compound  symmetry  system  theory  result
Mg₅MnO₆  #12  at 300 K  ML-r2SCAN+U  ω at 50% κph accumulation 113 cm-1
ScZrBi  #129  neutral zirconium vacancy (V_Zr), Zr-rich  ML-r2SCAN+rVV10  formation energy without structural relaxation 1.66 eV
CuMnTeSe  R3m  -  ML-r2SCAN+rVV10  ρλ along the most favorable axis 21.4 ×10⁻¹⁶ Ω m²
RbCa6GdF16  P-6m2  -  ML-PBE0  cell volume per atom 13.9 A^3/atom
Nb2RhIr5  Amm2  -  ML-r²SCAN  mean imaginary part of the interband dielectric function from 800 to 2500 nm 31.4
KPaGeO₅  #15  -  ML-r²SCAN  highest polar LO phonon frequency 846 cm-1
NaGa(AsO₄)F  #15  at 300 K  ML-r²SCAN  percent of lattice heat conduction due to interband phonon tunneling 12.5
Zn₂Te₂O₇  #1  -  ML-r2SCAN shifted to the HSE06 gap  birefringence (λ = 589 nm) 0.153